None of the values below was calculated or measured; each is a machine-learned estimate of what the named method would yield. Some random noise has been added.

The surrogate r2SCAN+rVV10 data give the impurity-modified work of separation for Ag(001)/Ru-ended caesium chloride-type RuSi(111) with 9.4e14 atoms/cm² of H between film and substrate (remark: this method has passed no lab check, and failed one on pairs that react) as 2.1 J/m2.
Method: surrogate r2SCAN; property: best-site segregation energy; structure: a single Cl interstitial at the interface between amorphous Nb0.9Ti0.1O2.45 and SiGe(001) (remark: an idealized interface; a learned potential made the glass); value: -5.3 eV.
If surrogate HSE06 is used for the Bi_In substitutional defect and the Mn_i defect in adjacent positions in the InP (F-43m) lattice, the resulting neutral-pair binding energy is 0.7 eV.
Surrogate r2SCAN puts the work of adhesion (energy per area to part the interface into relaxed surfaces, leaving the impurity where the energy is lower) for the Bi(0001)-on-V-ended aluminium diboride-type VB2(0001) interface carrying H impurities at 9.7e14 cm⁻² (remark: not checked against measurements) at about 0.6 J/m².
Evaluating the relaxed work of separation (impurity left on the energetically preferred surface) for the Rh(001)/rhombohedral trifluoride-type AlF3(10-10) junction incorporating Cl at 12.5 atoms per nm² (remark: this method failed a lab check: a work of adhesion's change between two substrates) with surrogate r2SCAN+rVV10 gives 0.5 J/m2.
The short answer is that the surrogate HSE06 pair binding strength (energy by which the neutral pair lies below its separate neutral constituents) for a pair of adjacent defects in monolayer WSe2 comprising an adsorbed Cu atom and the V_Se defect is 2.6 eV.
In the case of RuAl(110) deposited over H impurities at 2.1e14 cm⁻² on MnP-type NiGe(011) (remark: not checked against measurements), the relaxed work of adhesion from surrogate r2SCAN is 2.5 J/m².
The value we adopt for the surrogate HSE06 pair binding strength (energy by which the neutral pair lies below its separate neutral constituents) of Si containing substitutional Ca on the Si site and Al substituting for Si as nearest neighbours is 1.0 eV.
Using surrogate r2SCAN, we find that the relaxed separation work for wurtzite-type ZnO(10-10) covered first with O impurities at 7.0e14 cm⁻² and then with Rh(111) (remark: not checked against measurements) is about 0.4 J/m².
The predicted defect-pair binding energy for substitutional Li on the Ge site and the Cr_i defect side by side in SiGe, ordered as zinc blende (the real alloy is random) (remark: all defects neutral), using surrogate HSE06, is 2.7 eV.
Checked the surrogate r2SCAN segregation energy (negative when the best interface site is more stable than a site inside the semiconductor) for an extra H atom between lattice sites at the plane of contact between Sc5Sn3 (relaxed from COD 8104090) and Si(001) (remark: an idealized interface) and got -2.0 eV.
Here the work of separation for an overlayer of Na(110) on TaB(111) (CrB structure) with N impurities at 9.8e14 cm⁻² at the buried interface (remark: not checked against measurements) is given by surrogate r2SCAN as 1.6 J/m².
With surrogate HSE06, the binding energy for Nb at an interstitial site paired with one Mg atom in place of a host Si atom at nearest-neighbour distance in SiGe, ordered as zinc blende (the real alloy is random) (remark: all defects neutral) is about 2.16 eV.
System: SiGe with a single Mn atom replacing Si sitting right next to Pt occupying one Ge site; functional: surrogate HSE06; pairing energy (isolated neutral defects minus neutral pair, positive if bound): 0.9 eV.
For reference, the surrogate HSE06 interstitial trapping energy for the H_i defect attached to a monovacancy with three Mg substituted in its first shell in germanium (remark: all defects neutral) is about 2.24 eV.
The surrogate HSE06 result for the neutral-pair binding energy (positive when the pair is more stable than its separate neutral parts) of an extra F atom between lattice sites in the first coordination shell of Cr substituting for Si in orthorhombic Si2N2O is about 2.5 eV.
The table lists the surrogate HSE06 defect-defect binding energy for Ta at a site normally held by Mo immediately neighbouring substitutional C on the Se site in monolayer MoSe2 (remark: all defects neutral) as 0.5 eV.
